{"compound": "amorphous SiO2/HfO2 with an oxide layer of 75% Sc and 25% Ti", "method": "ML-r2SCAN", "remark": "a learned potential made the glass; this method failed a lab check; the HfO2 is largely crystalline", "threshold voltage shift ΔVth [V]": -0.080}
{"compound": "amorphous SiO2/HfO2 with a mixed-oxide dipole layer (75% Dy, 25% Ho)", "method": "ML-r2SCAN", "remark": "a learned potential made the glass; this method failed a lab check; the HfO2 is largely crystalline", "threshold voltage shift ΔVth [V]": -0.374}
{"compound": "amorphous SiO2/HfO2 with a mixed-oxide dipole layer (75% P, 25% Nd)", "method": "ML-r2SCAN", "remark": "a learned potential made the glass; this method failed a lab check; the HfO2 is largely crystalline", "threshold voltage shift ΔVth [V]": -0.495}
{"compound": "amorphous SiO2/HfO2 with an oxide layer of 50% Mg and 50% Ti", "method": "ML-r2SCAN", "remark": "a learned potential made the glass; this method failed a lab check; the HfO2 is largely crystalline", "threshold voltage shift ΔVth [V]": -0.180}